Machine-learning estimates for possibly hypothetical materials (not simulated directly).

## In0.75Al0.25As0.3125P0.125Sb0.5625/Hg0.3125Mg0.6875Se0.25Te0.75 heterojunction (substrate: CdTe(001))
ML-HSE06 with spin–orbit coupling results
remark: this method failed a lab check
valence band offset Ev(In0.75Al0.25As0.3125P0.125Sb0.5625) − Ev(Hg0.3125Mg0.6875Se0.25Te0.75): 0.8 eV